# Values estimated by a neural network for known or invented materials

Within ML-r2SCAN+rVV10, amorphous Ta60Sr18Zr16Si6 oxide (remark: a learned potential made the glass) is found to have a density of 6.64 g/cm³.

CdTe(110) covered by ZrCr2 was studied in ML-DFT-r2SCAN, where its interfacial energy equals 0.51 J m-2.